ML-HSE06 hybrid DFT predicts that ZnMnGe2O6 [R3] has an optical dielectric constant of 3.86.
ML-r2SCAN and r2SCAN+rVV10 gives Tl3VS4 [I-43m, no. 217] an optical dielectric constant of 7.24.
ML-HSE06 hybrid DFT predicts that NaMg30AlO32 [P4/mmm, no. 123] has an optical dielectric constant of 2.92.
ML-r2SCAN meta-GGA predicts that NaSnF5 [P4/mmm, no. 123] has a high-frequency dielectric constant ε∞ (r2SCAN) of 1.93.
ML-HSE06 hybrid DFT predicts that AgZnInF6 [Fddd, no. 70] has an optical dielectric constant of 2.27.
ML-r2SCAN and r2SCAN+rVV10 predicts that Mn3NbTe3Se [P-1, no. 2] has an optical dielectric constant of 13.0.
ML-HSE06 hybrid DFT predicts that MoO2(HZnO4)·H2O [P21/m] has an optical dielectric constant of 3.03.
ML-r2SCAN meta-GGA gives MgZrN2 [Fd-3m] an optical dielectric constant of 7.91.
ML-HSE06 hybrid DFT gives Mg6Mn3RhO11 [Cmmm, no. 65] an optical dielectric constant of 4.14.
ML-r2SCAN meta-GGA predicts that LiInSe2 [R-3m] has an optical dielectric constant of 7.47.
ML-HSE06 hybrid DFT gives In2TeSe2 [I4_1md, no. 109] an optical dielectric constant of 5.77.
ML-r2SCAN meta-GGA predicts that MgI2 [Immm, no. 71] has a high-frequency dielectric constant ε∞ (r2SCAN) of 3.99.
ML-r2SCAN meta-GGA predicts that Na2BeSe2 [P-4m2] has a high-frequency dielectric constant ε∞ (r2SCAN) of 4.44.
ML-r2SCAN+U and HSE06 gives BaYFe4O7 [P-1, no. 2] an optical dielectric constant of 4.41.
ML-r2SCAN and r2SCAN+rVV10 gives Ge4Te3S [P2/c] an optical dielectric constant of 31.7.
ML-HSE06 hybrid DFT gives Ba3MgTa2O9 [P-3m1, no. 164] an optical dielectric constant of 4.05.
ML-r2SCAN meta-GGA gives BaSrLi2N2 [Pnma, no. 62] an optical dielectric constant of 6.27.
ML-r2SCAN meta-GGA predicts that Cu2ScInO4 [P-3m1, no. 164] has an optical dielectric constant of 5.24.
ML-r2SCAN meta-GGA gives Sr7BaNb16O32 [Cm, no. 8] a high-frequency dielectric constant ε∞ (r2SCAN) of 7.55.
ML-r2SCAN meta-GGA gives K2SrNb2O7 [Cmcm, no. 63] a high-frequency dielectric constant ε∞ (r2SCAN) of 4.22.
ML-HSE06 hybrid DFT gives Si8C4Se3S4 [P1, no. 1] an optical dielectric constant of 6.09.
ML-HSE06 hybrid DFT gives MgScGaCl6 [P-31c, no. 163] an optical dielectric constant of 3.29.
ML-HSE06 hybrid DFT gives Zn4Be3Cu3O12Pt [P-43n, no. 218] an optical dielectric constant of 4.10.
ML-r2SCAN meta-GGA predicts that CaMg14VO16 [P212121] has an optical dielectric constant of 3.27.